Estimates, from a fitted model

Columns: ML-estimated lattice constant c [Å]; ML-estimated average atomic volume [Å³]
P4/mbm Nd0.95Rh0.05B4 4.21 10.62
R-3 Sr$_{7}$Ge(BiO$_{3}$)$_{6}$ 11.9 16.70
P4/nmm NiClBiS2 12.3 20.5
P4/nmm NaNiP 7.3 16.61
I41/acd BeBi11Ca14 13.4 31.1
P6$_{3}$/mmc V$_{2}$Ge$_{0.69}$Ga$_{0.31}$C 17.6 11.83
P4/mmm Pr$_{2}$LaIO$_{4}$ 11.1 19.56
P-6 Gd$_{2}$Mn$_{2.91}$Zn$_{0.09}$Cu$_{9}$P$_{7}$ 3.39 14.44
P-62m DyHgPd 3.32 21.1
P6$_{3}$cm K$_{2}$Fe$_{2}$C$_{6}$S$_{6}$N$_{6}$O$_{3}$ 10.2 21.3
P6$_{3}$mc La$_{8}$Ga$_{3}$Sn 8.6 31.4